ML-r2SCAN predicts that LiAlMoWO8 in P-1, #2 has an effective mass (holes) of 7.0 m₀. ML-r2SCAN+rVV10 gives cubic Ag(100) deposited on tetragonal NbP(103) (remark: this method failed a lab check) a separation work of 1.88 J/m². ML-r2SCAN+rVV10 gives tetragonal AlGaAs2(100) [zincblende (110)] deposited on orthorhombic Ag2GeO3(001) (remark: this method failed a lab check) a separation work of 1.95 J/m². ML-HSE06 predicts that C9H12N6OS in P-1 has a high-frequency dielectric constant ε∞ of 2.93. ML-r2SCAN+rVV10 with HSE06 band edges predicts that a lithium-site vacancy (V_{Li}) in calcium yttrium lithium telluride (CaYLiTe3) in P21/m, #11 (remark: further charges may be stable) has an acceptor ionization energy (-/0) of 0.08 eV. ML-r2SCAN predicts that the (10-12) face of Sr6BN5 in P63/mcm, #193 (from the bulk band edges) has an ionization potential (IP) of 2.00 eV. ML-HSE06+SOC gives the junction between MgTe and HgxMg1−xTe (x = 0.1875) on a (001) CdTe substrate (remark: this method failed a lab check) a valence band offset of MgTe with respect to Hg0.1875Mg0.8125Te of -0.25 eV. ML-PBEsol gives VCu2Si2Mo in P4/nmm, #129 a resistivity ρ at 300 K of 27.1 μΩ·cm. ML-r2SCAN gives the (110) face of GeTcO4 in P2/c, #13 an ionization potential (IP) of 6.67 eV. ML-r2SCAN gives Bi/Te site exchange in bismuth telluride (Bi9Te2) in Cmc21, #36 (charge: 0) an antisite pair formation energy (nearby sites) of -0.06 eV. ML-r2SCAN predicts that the (10-12) surface of Mg14CoSn in P-6m2 has a surface energy of 0.72 J/m². ML-r2SCAN+rVV10 with HSE06 band edges gives interstitial As in Na5SnAs3 in P21/c (remark: further charges may be stable) an ε(0/+) − Ev of 0.43 eV. ML-HSE06 gives Ca16Mg7CuU8O48 in P-1 a predicted bandgap of 3.21 eV. ML-r2SCAN gives K3InC in Pm-3m a bulk modulus B of 14.1 GPa. ML-r2SCAN predicts that gadolinium molybdenum oxide (Gd2MoO5) in P2/m, #10 has a bulk modulus B of 162 GPa. ML-HSE06 gives CuMoO4 in C2/m a high-frequency dielectric constant ε∞ of 4.13. an ML model of a dielectric-dependent hybrid+SOC predicts that the junction between PbHfO3 and SrZrO3 on a (001) SrTiO3 substrate (remark: this method failed a lab check) has a conduction band offset of SrZrO3 with respect to PbHfO3 of 1.49 eV. ML-r2SCAN predicts that the (110) surface of V5Te4 in I4/m has an E_ads of HCOO (r2SCAN) of -1.70 eV. ML-r2SCAN+rVV10 gives amorphous Hf71Mg26Si3 oxide (remark: a learned potential made the glass) a ΔE_form of -3.56 eV per atom. ML-r2SCAN with HSE06 band edges predicts that a magnesium dopant on a phosphorus site (Mg_{P}) in iron tetraphosphide in P21/c, #14 (remark: further charges may be stable) has an acceptor ionization energy (-/0) of 0.80 eV. ML-HSE06 predicts that LiBiO4 in I41/a has a predicted bandgap of 2.37 eV. ML-r2SCAN gives the (211) face of palladium sodium sulfide (Pd3Na2S2) in I213, #199 a surface energy of 0.66 J/m². ML-HSE06 predicts that RbAl7O2N6 in I-4m2, #119 has a high-frequency dielectric constant ε∞ of 3.63. ML-r2SCAN predicts that CaGe2As2 in P42mc, #105 has a predicted bandgap of 0.21 eV. ML-r2SCAN+rVV10 gives the (010) face of Mg6AsPN2 in Imm2, #44 a surface energy of 1.24 J/m². ML-r2SCAN+rVV10 predicts that sodium indium aluminum telluride (NaInAl2Te4) in I422, #97 has an effective mass (holes) of 0.59 m₀. ML-r2SCAN with HSE06 band edges gives an arsenic dopant on a selenium site (As_{Se}) in AgCuCdSiSe4 in I-4, #82 (remark: further charges may be stable) an acceptor ionization energy (-/0) of 0.78 eV. ML-r2SCAN predicts that the interface between Pb and amorphous SiO2 (remark: a learned potential made the glass) has an ideal work of separation with unrelaxed surfaces of 0.04 J/m². ML-r2SCAN+rVV10 with HSE06 band edges gives 1L MoSSe (S side down) contacted by ZrSiTe (remark: this method failed a lab check) a Schottky barrier height for electrons of 0.63 eV. ML-r2SCAN predicts that Li12Y3HoS12 in R3m (remark: without LO-TO splitting) has a highest-frequency Γ mode without LO–TO splitting of 445 cm⁻¹. ML-r2SCAN+rVV10 predicts that AlYPON glass (27.7 at.% Al, 8.7 at.% Y, 3.2 at.% P, 56.2 at.% O and 4.2 at.% N) (remark: a learned potential made the glass) has a ΔE_form of -3.17 eV per atom. ML-r2SCAN, quasi-harmonic to first order predicts that Mg5B2 in R-3m has a direction-averaged linear expansion coefficient αL(300 K) computed with the r2SCAN functional of 16.1 ppm/°C.